# Properties predicted by machine learning for materials that may not exist (not calculations)

With ML-DFT (r2SCAN), we obtain for tantalum gold carbide (Ta2AuC) (space group P63/mmc) a reflectance dip wavelength of 460 nm.
With ML-DFT (r2SCAN), we obtain for Th(SeO3)(SeO4) (space group P21/c) a highest phonon frequency ω_max of 955 cm-1.